Estimates from a network trained on simulations for real and hypothetical materials.

[ML-r²SCAN+rVV10, averaged at 300 K] NaMg2(OH)2F3 [P3m1, #156]: avg. mh* = 6 m0
[ML-r²SCAN] Ta0.7Si0.16Hf0.14O2.35 glass (remark: a learned potential made the glass): static k value = 15
[ML-r²SCAN+rVV10] Sb27Se36Si18Te19 glass (remark: a learned potential made the glass): volumetric mass density = 4.6 g/cc
[ML-r²SCAN+U] Mn3O2F4 (101) surface [P4_2/mnm, #136], from the bulk band edges: ionization potential = 5.8 eV
[ML-HSE06 on a learned potential's paths] Y2S3 (yttrium sulfide) [Fddd, #70], vacancy-mediated sulfur self-diffusion, ion charge: -2, path: the easiest: diffusion barrier = 1.6 eV
[ML-r²SCAN] Cs3MgF5 [I4/mcm]: me* = 0.5 m0
[ML-r²SCAN+rVV10] cubic ZnF2(111) covered by cubic BeS(110) (remark: this method failed a lab check): work of separation (WoS) = 1.1 J/m2
[ML-r²SCAN+rVV10] CdTe14H26Pb3N2O15 [P-1, #2]: modulus of rigidity (G) = 10 GPa
[ML-r²SCAN] Ti6Pd5Sn intermetallic [Cmmm, #65], (010) slab: r2SCAN-calculated hydrogen adsorption energy ΔE_H = -0.7 eV
[ML-PBEsol+U] Ni3HgF8 [P1]: optical permittivity ε_opt = 2.9
[ML-r²SCAN+rVV10 with HSE06 band edges] tetragonal AuI(001)/tetragonal Ca4P2O(001) heterointerface: valence band offset ΔEv (positive if lower in Ca4P2O) = -0.5 eV
[ML-r²SCAN] Ti3Ta2Co2 intermetallic [C2/m, #12]: ωp = 2.9 eV